- Ca4SbH5 in I4_1/amd, No. 141: ML-r2SCAN+rVV10 (remark: without LO-TO splitting) highest Γ-point phonon frequency 1265 cm^-1